crystal  space group  system  functional  change of the net moment by a vacancy [μB]
monoclinic In$_{2}$WN$_{4}$  P2$_{1}$/c  neutral point defect $\mathrm{V_{N}}$  ML-r²SCAN  0.945
Rb4Pd3Se2  P2/m  neutral Se vacancy  ML-r²SCAN  0.002
tetragonal Fe$_{4}$Pt$_{5}$Al$_{10}$  P4/m  neutral point defect $\mathrm{V_{Fe}}$  ML-r²SCAN  1.626
Tl2CuVTe4  Fddd  neutral Cu vacancy  ML-r²SCAN+rVV10  0.003
tetragonal V$_{4}$TaN$_{4}$  I4/m  neutral point defect $\mathrm{Vac_{N}}$  ML-r²SCAN  0.011
tetragonal Ag$_{2}$SiP$_{2}$  I-42d  neutral point defect $\mathrm{V_{Ag}}$  ML-r²SCAN+rVV10  -0.001
monoclinic MoMg$_{5}$C$_{6}$  C2/m  neutral point defect $\mathrm{V_{C}}$  ML-r²SCAN  0.009
rhombohedral HgCuO$_{2}$  R-3m  neutral point defect $\mathrm{V_{O}}$  ML-r²SCAN+U  0.001
monoclinic CaMo$_{7}$O$_{12}$  P2$_{1}$/c  neutral point defect $\mathrm{V_{O}}$  ML-r²SCAN  0.004
monoclinic Y$_{4}$Al$_{2}$Se$_{9}$  P2$_{1}$/c  neutral point defect $\mathrm{V_{Se}}$  ML-HSE  0.001
monoclinic Ru$_{2}$Ga  Pm  neutral point defect $\mathrm{V_{Ru}}$  ML-r²SCAN  0.004
tetragonal RuIrO$_{5}$  P4/nmm  neutral point defect $\mathrm{V_{O}}$  ML-r²SCAN+rVV10  0.016
FeAl8(TaO4)9  C2  neutral O vacancy  ML-r²SCAN+U  0.158
rhombohedral Sr$_{3}$Ca$_{2}$As$_{2}$Te$_{2}$  R-3m  neutral point defect $\mathrm{V_{Te}}$  ML-r²SCAN+rVV10  0.003
Ge3FN  Cmcm  neutral N vacancy  ML-r²SCAN  0.158
tetragonal Al$_{2}$GeTe  I-42d  neutral point defect $\mathrm{V_{Te}}$  ML-r²SCAN+rVV10  0.002